Every entry in this file is a machine-learned estimate of what the listed functional would return, not a calculated or measured result. Some random noise has been added.

The estimated r2SCAN value of the relaxed separation work (lower of the values for leaving the impurity on the film or on the substrate) for the interface between Cu(001) and rutile-type RuO2(100) containing H at 0.85 monolayer coverage (remark: not checked against measurements) is 1.71 J/m2.
The estimated r2SCAN prediction for the film-substrate work of separation (including relaxation, with the impurity remaining on the surface where it is more stable) of Ni(001)/rock salt-type SrO(001) with 5.7e14 O atoms per square centimetre between film and substrate (remark: not checked against measurements) is 0.38 J/m².
For Au(111) in contact with rutile-type RuO2(101) across an interface containing Cl impurities at 7.2e14 cm⁻² (remark: not checked against measurements), we find the estimated r2SCAN work of separation (relaxed separated slabs minus the joined interface, per unit area, with the impurity on its preferred side) to be 0.4 J/m².
In the estimated r2SCAN+rVV10 description of the Nb(110)/C49-type HfSi2(111) interface with O at 1.00 monolayer coverage (remark: this method has passed no lab check, and failed one on pairs that react), the relaxed separation energy per unit area is 1.1 J/m².
In the estimated r2SCAN+rVV10 description of an overlayer of Tl(0001) on Zr-ended 211 MAX-type Zr2SnC(0001) with H at 0.29 monolayer coverage at the buried interface (remark: this method has passed no lab check, and failed one on pairs that react), the interfacial work of separation (both surfaces relaxed, impurity retained by the one that binds it more strongly) is 1.88 J/m².
The work of separation after relaxation that estimated r2SCAN+rVV10 assigns to a layer of Li(110) on a substrate of Mo2C(111) (ζ-Fe2N structure) with C at an areal density of 7.1 nm^-2 sandwiched between them (remark: this method has passed no lab check, and failed one on pairs that react) is 2.8 J/m².
The estimated r2SCAN result for the work of separation (relaxed separated slabs minus the joined interface, per unit area, with the impurity on its preferred side) of TiN(001) in contact with B-type pentoxide-type Nb2O5(111) across an interface containing 6.9 atoms/nm² of Cl (remark: not checked against measurements) is about 0.1 J/m².
Checked the estimated r2SCAN interfacial work of separation (both surfaces relaxed, impurity retained by the one that binds it more strongly) for Zr-ended 211 MAX-type Zr2SnC(0001) coated with Pb(111), with 7.3e14 Ti atoms per square centimetre at the boundary (remark: not checked against measurements) and got 2.6 J/m².
The work of separation (relaxed separated slabs minus the joined interface, per unit area, with the impurity on its preferred side) for the Zr(0001)/A-type sesquioxide-type La2O3(0001) boundary decorated with a sheet density of 7.5e14 C atoms per cm² (remark: not checked against measurements), according to estimated r2SCAN, is 1.58 J/m2.
Estimated r2SCAN+rVV10 | the Bi(0001)/Nb2O5(111) (B-type pentoxide structure) stack with 12.9 C atoms per square nanometre between the layers (remark: this method failed a lab check: a work of adhesion's change between two substrates) | work of separation (relaxed separated slabs minus the joined interface, per unit area, with the impurity on its preferred side) | about 0.38 J/m2
Next is Cr(110) in contact with fluorite-type CaF2(111) across an interface containing Zr at a coverage of 1/2 ML (remark: this method failed a lab check: a work of adhesion's change between two substrates), where estimated r2SCAN+rVV10 puts the relaxed separation work (lower of the values for leaving the impurity on the film or on the substrate) at 1.14 J/m2.
When Ir(001) on scheelite-type LiYF4(112) with F impurities at 1.3e15 cm⁻² between them (remark: this method failed a lab check: a work of adhesion's change between two substrates) is treated with estimated r2SCAN+rVV10, the work of separation (relaxed, with the impurity staying on whichever surface gives the lower energy) is about 0.6 J/m².
For reference, the estimated r2SCAN work of separation (relaxed separated slabs minus the joined interface, per unit area, with the impurity on its preferred side) for an overlayer of Cr(110) on Zr-ended orthorhombic perovskite-type SrZrO3(101) with an amount of Mg equivalent to 0.17 ML at the buried interface (remark: not checked against measurements) is 1.76 J/m².
